# Neural-network predictions for possibly hypothetical materials (not simulated directly)

* CsScZnTe3 [Cmcm]: ML-DFT-r2SCAN isotopically pure average lattice thermal conductivity at 300 K (r2SCAN, BTE) 1.16 W/mK
* orthorhombic thulium titanium selenide (TmTiSe₃) [Pnma, No. 62], evaluated at temperature T = 300 K: ML-r2SCAN+U isotopically pure lattice thermal conductivity 1.56 W/mK
* triclinic Sr₁₀Mg₅W₄MoO₃₀ [P1̄, No. 2]: ML-DFT-r2SCAN isotopically pure average lattice thermal conductivity at 300 K (r2SCAN, BTE) 2.19 W/mK
* rhombohedral iron copper nickel oxide (FeCuNiO₃) [R3̄m, No. 166], evaluated at temperature T = 300 K: ML-DFT-r2SCAN isotopically pure lattice thermal conductivity 24.9 W/mK
* orthorhombic NaSiAgC₃ [Cmme, No. 67]: ML-r2SCAN+rVV10 isotopically pure average lattice thermal conductivity at 300 K (r2SCAN, BTE) 10.4 W/mK
* LaYO2(O2) [P21/m], temperature: 300: ML-DFT-r2SCAN isotopically pure average lattice thermal conductivity at 300 K (r2SCAN, BTE) 6.9 W/mK
* monoclinic Ge₂TaO₆ [C2, No. 5], temperature: 300: ML-DFT-r2SCAN isotopically pure average lattice thermal conductivity at 300 K (r2SCAN, BTE) 3.4 W/mK
* BaTbLiSe3 [Cmcm], at 300 K: ML-r2SCAN+rVV10 isotopically pure lattice thermal conductivity 2.51 W/mK
* rhombohedral Ba₂O(CN₂) [R3̄m, No. 166], evaluated at temperature T = 300 K: ML-DFT-r2SCAN isotopically pure lattice thermal conductivity 2.28 W/mK
* tetragonal potassium scandium oxide (KScO₂) [P4̄m2, No. 115], evaluated at temperature T = 300 K: ML-DFT-r2SCAN isotopically pure lattice thermal conductivity 7.3 W/mK
* monoclinic ZnGeAsP [Cc, No. 9]: ML-r2SCAN+rVV10 isotopically pure average lattice thermal conductivity at 300 K (r2SCAN, BTE) 25.1 W/mK
* orthorhombic MgBeGeO₄ [Pnma, No. 62], evaluated at temperature T = 300 K: ML-DFT-r2SCAN isotopically pure lattice thermal conductivity 16.8 W/mK
* monoclinic lithium calcium gallium nitride (LiCaGaN₂) [P2₁/c, No. 14]: ML-DFT-r2SCAN isotopically pure average lattice thermal conductivity at 300 K (r2SCAN, BTE) 8.6 W/mK
* trigonal Mn₃Se₂S [P3̄m1, No. 164], evaluated at temperature T = 300 K: ML-r2SCAN+rVV10 isotopically pure lattice thermal conductivity 2.78 W/mK
* monoclinic Bi₂TeSeS [C2/m, No. 12]: ML-r2SCAN+rVV10 isotopically pure average lattice thermal conductivity at 300 K (r2SCAN, BTE) 1.15 W/mK
* rhombohedral SrSi₄(AsO₄)₆ [R3̄, No. 148], evaluated at temperature T = 300 K: ML-DFT-r2SCAN isotopically pure lattice thermal conductivity 2.73 W/mK
* hexagonal BaZnOSe [P6₃mc, No. 186]: ML-r2SCAN+rVV10 isotopically pure average lattice thermal conductivity at 300 K (r2SCAN, BTE) 3.9 W/mK
* cubic Ba₃Sr₃Sb₂N₂ [Pm3̄m, No. 221], evaluated at temperature T = 300 K: ML-r2SCAN+rVV10 isotopically pure lattice thermal conductivity 1.71 W/mK
* Ca4Sc3Zn4Ag3Se14 [P-1]: ML-DFT-r2SCAN isotopically pure average lattice thermal conductivity at 300 K (r2SCAN, BTE) 0.69 W/mK
* hexagonal rubidium magnesium bromide (Rb₃Mg₂Br₉) [P6₃/mmc, No. 194], evaluated at temperature T = 300 K: ML-r2SCAN+U+rVV10 isotopically pure lattice thermal conductivity 0.35 W/mK
* cubic hafnium tin oxide (Hf₁₅SnO₃₂) [Im3̄m, No. 229]: ML-DFT-r2SCAN isotopically pure average lattice thermal conductivity at 300 K (r2SCAN, BTE) 5.1 W/mK
* cubic rubidium yttrium fluoride (RbY₃F₁₀) [Fm3̄m, No. 225], evaluated at temperature T = 300 K: ML-DFT-r2SCAN isotopically pure lattice thermal conductivity 2.99 W/mK
* LiGaMo7Si13N28 [R3], temperature: 300: ML-DFT-r2SCAN isotopically pure average lattice thermal conductivity at 300 K (r2SCAN, BTE) 78 W/mK
* AgFeAs2O7 [P-1], at 300 K: ML-DFT-r2SCAN isotopically pure lattice thermal conductivity 1.45 W/mK
* monoclinic Mg₂₁V₂S₁₈O₆ [C2, No. 5], evaluated at temperature T = 300 K: ML-r2SCAN+U isotopically pure lattice thermal conductivity 4.6 W/mK
* monoclinic Ca₄Cd₃ZnHf₈O₂₄ [Pm, No. 6], evaluated at temperature T = 300 K: ML-DFT-r2SCAN isotopically pure lattice thermal conductivity 2.10 W/mK
* monoclinic CeSe₂S [P2₁/m, No. 11], evaluated at temperature T = 300 K: ML-r2SCAN+rVV10 isotopically pure lattice thermal conductivity 1.97 W/mK
* orthorhombic potassium lithium iron oxide (K₂Li₃FeO₄) [Pnnm, No. 58], evaluated at temperature T = 300 K: ML-r2SCAN+U isotopically pure lattice thermal conductivity 2.13 W/mK
* monoclinic germanium disulphide (GeS₂) [P2₁/c, No. 14], evaluated at temperature T = 300 K: ML-DFT-r2SCAN isotopically pure lattice thermal conductivity 1.19 W/mK
* rhombohedral nickel iron niobium oxide (Ni₂FeNbO₆) [R3, No. 146], evaluated at temperature T = 300 K: ML-r2SCAN+U isotopically pure lattice thermal conductivity 8.5 W/mK
* trigonal zinc platinum iridium oxide (ZnPtIrO₆) [P3̄1c, No. 163], evaluated at temperature T = 300 K: ML-DFT-r2SCAN isotopically pure lattice thermal conductivity 7.2 W/mK
* Ca6SnO8 [Fm-3m], at 300 K: ML-DFT-r2SCAN isotopically pure lattice thermal conductivity 9.0 W/mK